Values estimated by a neural network for possibly hypothetical materials.

| crystal | space group | system | theory | remark | result |
|---|---|---|---|---|---|
| barium germanate(110) | Pm-3m, No. 221 | from the bulk band edges | ML-hybrid DFT (HSE06) | - | VBM depth below vacuum 7.4 eV |
| Zr4Sb5(001) | I4/m, No. 87 | - | an ML model of the study of adsorption in HSE06 (starting from r2SCAN's structures) | - | adsorption energy E_ads of H at the HSE06 level 0.3 eV |
| amorphous Ge15Sb24In15Se46 | - | - | ML-r2SCAN with HSE06's shift | a learned potential made the glass; this method failed a lab check | estimated optical band gap (Tauc) 0.6 eV |
| BaGe0.5Sn0.5O3/SrTi0.5Hf0.5O3 heterostructure, pseudomorphic on Ca0.5Pb0.5HfO3(001) | - | - | an ML model of a dielectric-dependent hybrid with spin–orbit coupling | this method failed a lab check | valence band lineup (first layer measured from the second layer) 0.0 eV |
| manganoquadratite (AgMnAsS3) | - | - | ML-r2SCAN+rVV10 | - | mh* 1.8 m_e |
| GaHfF7 | P-1, No. 2 | - | ML-r2SCAN and r2SCAN+rVV10 | - | static dielectric constant ε0 7 |
| Sc5CrC3(010) | C2/m, No. 12 | - | ML-RPBE | - | DFT (RPBE) adsorption energy for Cl* -3.0 eV |
| Y4N2O2S(10-1) | C2/m, No. 12 | - | ML-r2SCAN+rVV10 | - | surface energy γ 1.1 J/m^2 |
| Rb2ZrOS2 | Cmcm | - | ML-r2SCAN+rVV10 | - | CBM effective mass 0.9 m_e |
| amorphous W69B22Cr9 | - | - | ML-DFT (r2SCAN) | a learned potential made the glass | density 16.3 g/cm^3 |
| Ti-terminated CaTiO3 (010) covered by Tl (0001) | - | - | ML-r2SCAN+rVV10 | this method failed a lab check | reversible work per unit area to separate the interface into two free surfaces 0.6 J/m^2 |
| amorphous arsenic-antimony-tellurium-selenium (31 at.% As, 5 at.% Sb, 50 at.% Te and 14 at.% Se) | - | - | ML-r2SCAN+rVV10 | a learned potential made the glass | Young modulus 19 GPa |
| polar orthorhombic hafnia-structured ZrO2 (110) covered by Bi (0001) | - | - | ML-r2SCAN+rVV10 with HSE06 band edges | - | n-type SBH 2.6 eV |
| NbCo2B | Cmcm | (151) surface | ML-DFT (r2SCAN) | - | work function 4.4 eV |
| ScIrS3 | P2_1/m, No. 11 | F_S, in the growth environment that most promotes this defect | ML-r2SCAN+rVV10 with HSE06 band edges | further charges may be stable | defect formation energy at mid-gap 1.6 eV |
| TmNi3Si2(20-21) | P6/mmm, No. 191 | - | ML-DFT (r2SCAN) | - | work function 4.2 eV |
| amorphous titanium-aluminum-selenium (30 at.% Ti, 27 at.% Al and 43 at.% Se) | - | - | ML-r2SCAN+rVV10 | a learned potential made the glass | Young modulus 68 GPa |
| Cs2Pd3Si2 | Cmcm, No. 63 | - | ML-DFT (r2SCAN) | - | ΔEf -0.4 eV per atom |
| Rb2CuVO4 | P21/c | (012) surface, from the bulk band edges | ML-DFT (r2SCAN) | - | VBM depth below vacuum 4.2 eV |
| amorphous Si-Al-Bi-Mg-O (cation ratio Si:Al:Bi:Mg = 49:29:14:8) | - | - | ML-r2SCAN+rVV10 | a learned potential made the glass | energy of formation ΔEf -2.8 eV per atom |
| C11H11NO4S | P-1, No. 2 | - | ML-r2SCAN+rVV10 | - | mh* 9 m_e |
| SrBeZn2P4O13 | Pm | - | ML-r2SCAN+rVV10 | - | estimated E_gap 4.8 eV |
| Pm-3m LaZn(110) on I-42d AgInS2(101) | - | - | ML-r2SCAN+rVV10 with HSE06 band edges | this method failed a lab check | n-type SBH -0.1 eV |
| Pmc2_1 ScAlN2 (100) [wurtzite (11-20)]/P4/nmm SnO (001) heterojunction | - | - | ML-r2SCAN+rVV10 with HSE06 band edges | - | valence band lineup (film measured from the substrate) -1.1 eV |